Estimates for ideal, clean interfaces

Compound  Theory  Remark  Work of separation W_sep [J/m2]
Cmcm YSi(001) on Cmcm Sr3Sn2O7(100)  ML-r2SCAN+rVV10  this method failed a lab check: work of separation  1.26
C15 LuIr2 (100)/B2 VTc (111) junction  ML-r2SCAN+rVV10  -  4.63
cubic LaMg2 (100)/tetragonal ZrO2 (101) junction  ML-r2SCAN+rVV10  this method failed a lab check: work of separation  1.35
VN (001) (rock salt type)/Mg (0001) interface  ML-r2SCAN+rVV10  this method has passed no lab check, and failed one on pairs that react  1.5
tetragonal Mo2B (101)/MoSi2-type OsAl2 (001) junction  ML-r2SCAN+rVV10  this method failed a lab check: work of separation  4.01
hexagonal Mg (0001)/rhombohedral CdCl2 (0001) junction  ML-r2SCAN+rVV10  this method failed a lab check: work of separation  0.13
orthorhombic BaPd (111)/cubic TiC (100) junction  ML-r2SCAN+rVV10  -  1.47
tetragonal FeNi (100)/cubic ScPt (110) junction  ML-r2SCAN+rVV10  -  3.14
Pnma CuSbS2(001) on P4mm PbTiO3(100)  ML-r2SCAN+rVV10  -  0.58
K(110) on Al2O3(01−12) (corundum structure)  ML-r2SCAN+rVV10  this method failed a lab check: a work of adhesion's change between two substrates  0.46
tetragonal Co2B (101)/trigonal CaZn2P2 (10-11) junction  ML-r2SCAN+rVV10  this method failed a lab check: work of separation  2.17
P6/mmm YGa2(0001) on I4/mmm PbF4(001)  ML-r2SCAN+rVV10  this method failed a lab check: work of separation  9.33
cubic YH2 (111)/tetragonal Zr2Si (211) junction  ML-r2SCAN+rVV10  -  1.86
orthorhombic Cr3C2 (001)/tetragonal MgSiAs2 (110) junction  ML-r2SCAN+rVV10  this method failed a lab check: work of separation  2.66
BaO-terminated BaZrO3 (001) (cubic perovskite type)/Os (0001) interface  ML-r2SCAN+rVV10  this method failed a lab check: a work of adhesion's change between two substrates  0.73
orthorhombic Ru5Si3 (010)/orthorhombic TcP3 (100) junction  ML-r2SCAN+rVV10  this method failed a lab check: work of separation  3.41